| Crystal | Space group | System | Theory | Remark | Result |
|---|---|---|---|---|---|
| 1L WS2 supported on Ta2Se | - | - | ML-r2SCAN+rVV10 | - | rigid work of separation 0.34 J/m^2 |
| Ca4GaTiS4(10-11) surface | P6_3/mmc | - | ML-PBEsol | - | E_vac − E_F 2.88 eV |
| La3Ag11(011) surface | Immm | - | ML-r2SCAN | - | E_vac − E_F 3.59 eV |
| BaSr2GaO4F(100) surface | I4/mcm | from the bulk band edges | ML-r2SCAN | - | IP 3.96 eV |
| Y12Ir6Te | Im-3 | (211) surface | ML-r2SCAN | - | E_vac − E_F 3.04 eV |
| 1L ZrS2 supported on Ta(111) | - | - | ML-r2SCAN+rVV10 | - | rigid work of separation 2.98 J/m^2 |
| MgAl3SiP5 | P3m1 | - | ML-r2SCAN | - | formation energy from the elements -0.62 eV per atom |
| Mn9Si4Sn5Ge4Se5 | R3 | - | ML-r2SCAN | - | bulk modulus B 62 GPa |
| Ti5Ge3 on CdZnTe2(001) | - | - | ML-r2SCAN with HSE06 band edges | this method failed a lab check | Schottky barrier to the conduction band 0.77 eV |
| La3MoC3 | P3_112 | - | ML-r2SCAN | - | shear modulus G 38.9 GPa |
| Ca3Ga2N4(001) surface | P2_1/c | from the bulk band edges | ML-HSE06 | - | IP 3.78 eV |
| film of CuMnAs(110) on ZnGa2O4(100) | - | - | ML-r2SCAN+rVV10 | this method failed a lab check | work of separation W_sep 1.71 J/m^2 |